Estimates, from a fitted model

For each compound: ML-estimated θ_D [K]; ML-estimated hardness [HV]; ML-estimated enthalpy of formation from the elements [eV/atom]; ML-estimated volume per atom [Å³]
PGaPd2 = 250 445 -0.60 14.96
cubic Pt0.8Fe0.2Se1.92 [Pa-3, #205] = 230 270 -0.36 19.93
Ba0.82Sr0.18CaNiO4 = 410 704 -2.27 13.33
YbPtSi2 = 290 661 -0.92 17.48
TaSi2Ir2 = 260 1145 -0.66 14.50
CuPt0.4Rh1.6Se4 = 210 338 -0.43 19.11
LaRu4Bi12 = 170 234 -0.14 26.3
Nd2Zr2Sn7 = 250 297 -0.68 24.8
Fe4Ir2O = 310 647 -0.38 12.39
Rb2BrAs2 = 160 105 -0.95 36.4
GeBi4S7 = 210 136 -0.34 24.6
SiAsGe [Pnma] = 300 378 -0.14 22.2
CsTi2S = 230 257 -0.92 26.2
MgRu2 = 340 490 -0.01 15.29
AsOs0.51Ru0.49S = 450 1079 -0.52 16.09
KRu0.03Fe0.97Sb [P4/nmm] = 200 212 -0.28 27.3
La3B6Rh6C5 = 410 991 -0.54 12.42
Zn0.15Au0.85 = 160 201 -0.06 16.55
Sn4Rh = 250 283 -0.30 22.7
CeGe2Rh = 260 461 -0.87 19.80
Co0.5Fe1.5OGa [F-43m] = 400 665 -0.88 11.28
La(P3Rh)4 = 510 1216 -0.73 15.72
La3Co2Ge7 = 310 414 -0.69 20.1